Properties predicted by machine learning for known or invented materials.

PrTiB [P4/nmm, no. 129] | ML-r²SCAN | A_U: 2.18